Surrogate-model predictions

Task: estimate the ML-predicted r2SCAN+rVV10 result for the D0a Cu3Al(001)/orthorhombic Ru5Si3(100) interface.
Answer: work of separation 3.91 J/m²

Q: What does ML-predicted r2SCAN+rVV10 give for the trigonal Co2AlSi2(01-11)/monoclinic NbTe2(20-1) interface?
A: The work of separation is 0.83 J/m².